Learned estimates of DFT results for possibly hypothetical materials

crystal	symmetry	case	functional	diffusion energy barrier [eV]
rhombohedral Ni3Sn2S2	R-3m	sulfur vacancy diffusion, path: the easiest	ML-r²SCAN on a learned potential's paths	1.75
hexagonal K2Au7Cd12	P-6	gold interstitial migration, path: the easiest	ML-r²SCAN on a learned potential's paths	0.40
tetragonal GdCuOSe	P4/nmm	selenium vacancy diffusion, ion charge: 2, path: the easiest	ML-r²SCAN on a learned potential's paths	0.83
monoclinic CoSi3Ni2Ag6S12	C2/c	silver interstitial migration, ion charge: 1, path: the easiest	ML-r²SCAN on a learned potential's paths	0.14
HfSe	P21	Se migration by the interstitial mechanism, path: the easiest	ML-r²SCAN on a learned potential's paths	1.41
trigonal V4Au2C2N	P-3m1	nitrogen vacancy diffusion, path: the easiest	ML-r²SCAN on a learned potential's paths	3.10
rhombohedral MnSc3Se6	R3	selenium vacancy diffusion, path: the easiest	ML-r²SCAN on a learned potential's paths	0.80
monoclinic In5Te6	C2/m	tellurium interstitial migration, path: the easiest	ML-r²SCAN+rVV10 on a learned potential's paths	0.51
monoclinic ordered Ga0.2Al0.8P	P2_1	gallium interstitial migration, ion charge: 3, path: the easiest	ML-r²SCAN+rVV10 on a learned potential's paths	1.06
CaV7Ir2O13	Amm2	O migration by the vacancy mechanism, path: the easiest	ML-r²SCAN on a learned potential's paths	1.25
orthorhombic scandium sesquioxide (Sc2O3)	Pbcn	scandium vacancy diffusion, ion charge: 3, path: the easiest	ML-r²SCAN on a learned potential's paths	2.12
hexagonal Tc2GaN	P6_3/mmc	nitrogen vacancy diffusion, path: the easiest	ML-r²SCAN on a learned potential's paths	2.19
cubic ordered ZnS0.125Se0.875	F-43m	zinc interstitial migration, ion charge: 2, path: the easiest	ML-HSE06 on a learned potential's paths	0.66
rhombohedral La2MgSiO6	R-3	magnesium interstitial migration, ion charge: 2, path: the easiest	ML-HSE06 on a learned potential's paths	0.25
Ti2Al2Cd2Ag4S11	I-42m	Cd migration by the interstitial mechanism, charge: 1, path: the easiest	ML-r²SCAN on a learned potential's paths	0.32
monoclinic Na2BaSi2O6	P2_1	silicon vacancy diffusion, ion charge: 3, path: the easiest	ML-HSE06 on a learned potential's paths	1.64
Ca2ZrTiO6	I4mm	Ca migration by the vacancy mechanism, charge: 2, path: the easiest	ML-HSE06 on a learned potential's paths	1.95
orthorhombic Ba2TiSiP4	Fddd	barium vacancy diffusion, ion charge: 3, path: the easiest	ML-HSE06 on a learned potential's paths	1.08
tetragonal Sr3Ti2O7	I4/mmm	strontium vacancy diffusion, ion charge: 2, path: the easiest	ML-r²SCAN on a learned potential's paths	1.81
triclinic PH4C4NCl	P-1	hydrogen interstitial migration, ion charge: 1, path: the easiest	ML-HSE06 on a learned potential's paths	0.46
orthorhombic CaGaGe	Imm2	germanium vacancy diffusion, path: the easiest	ML-r²SCAN on a learned potential's paths	0.91
monoclinic Sr2TmRuO6	P2_1/c	ruthenium interstitial migration, ion charge: 1, path: the easiest	ML-r²SCAN on a learned potential's paths	1.30
tetragonal Ba2Zn2OSe2F2	I4/mmm	barium interstitial migration, ion charge: 2, path: the easiest	ML-r²SCAN on a learned potential's paths	0.72
tetragonal ordered K0.5Li0.5O	P4/nmm	lithium interstitial migration, ion charge: 2, path: the easiest	ML-r²SCAN on a learned potential's paths	0.38
Ac3NbO7	Cmcm	Ac migration by the vacancy mechanism, charge: 3, path: the easiest	ML-r²SCAN on a learned potential's paths	1.78
cubic dimagnesium germanide (Mg2Ge)	Fm-3m	magnesium vacancy diffusion, ion charge: 2, path: the easiest	ML-r²SCAN on a learned potential's paths	0.51
tetragonal TaSbO4	I4_1/amd	oxygen vacancy diffusion, ion charge: -2, path: the easiest	ML-r²SCAN on a learned potential's paths	0.73
triclinic C20H16N2O2	P-1	carbon vacancy diffusion, ion charge: 2, path: the easiest	ML-HSE06 on a learned potential's paths	1.01
Bi7V8ReO32	P1	O migration by the vacancy mechanism, charge: -2, path: the easiest	ML-r²SCAN on a learned potential's paths	0.68
Ag2BeGeS4	Pmn21	Ag migration by the interstitial mechanism, charge: 1, path: the easiest	ML-HSE06 on a learned potential's paths	0.18
monoclinic ordered In0.25Al0.75P	Cm	aluminum interstitial migration, ion charge: 3, path: the easiest	ML-HSE06 on a learned potential's paths	1.31
rhombohedral ordered NaTa0.5Nb0.5O3	R3	sodium vacancy diffusion, ion charge: 1, path: the easiest	ML-HSE06 on a learned potential's paths	1.00